Machine-learning estimates, not calculations

When hafnium-site scandium adjacent to hafnium-site tantalum in monoclinic HfO₂ (space group P2₁/c, monoclinic) is calculated with surrogate DFT-HSE06, the binding energy (positive if they attract) (Fermi level at mid-gap) is 0.29 eV.
When Ba on Zr's site next to interstitial Cl in monoclinic ZrO2 (space group P21/c) is calculated with ML-predicted DFT-HSE06 (remark: shallow levels aren't counted), the transition level below conduction band (+2/+1) is 4.76 eV.
We ran ML-estimated DFT-HSE06 on Ag on Al's site next to a vacancy of Al in θ-Al2O3 (space group C2/m) (remark: shallow levels aren't counted) and found that its transition level above valence band (-3/-4) is 3.21 eV.
When P on C's site next to interstitial Cl in 4H-SiC (space group P63mc) is calculated with ML-predicted DFT-HSE06, the binding energy (positive if they attract) (between neutral defects) is 2.04 eV.
We ran surrogate DFT-HSE06 on gallium-site manganese adjacent to nitrogen-site selenium in GaN and found that its binding energy (positive if they attract) (Mn_Ga(+1) + Se_N(+1) → Mn_Ga–Se_N(+2)) is 0.03 eV.